# Machine-learning estimates for materials that may not exist

Crystal & Space group & Case & Method & Remark & Result \\
\hline
ReMnO3F2 & Cmcm, orthorhombic & - & ML-HSE06 hybrid DFT & - & electronic permittivity 4.1 \\
La6GeSb2Ca3 & C2/m, monoclinic & - & ML-r2SCAN+rVV10 & - & predicted band gap 0.0 eV \\
UY2CeO8 & Pmmm, orthorhombic & - & ML-HSE06 hybrid DFT & - & electronic permittivity 5.1 \\
AlN2H6Br3 & C2/m, monoclinic & - & ML-r2SCAN+rVV10 & - & hole mass 2.0 m_e \\
modderite (CoAs) & - & (210) slab & ML-r2SCAN meta-GGA & - & work function 5.0 eV \\
P & P6_3/mmc, hexagonal & point defect Ge_P & ML-HSE06 hybrid DFT & further charges may be stable & transition level above valence band (0/-1) 0.1 eV \\
Na3TlCl4 & Pmmm & - & ML-HSE06 hybrid DFT & - & electronic permittivity 3.0 \\
CuLuSrSe3 & Cmcm, orthorhombic & single Cu ↔ Lu site swap, charge: 0 & ML-r2SCAN meta-GGA & - & energy to exchange two nearby atoms 2.4 eV \\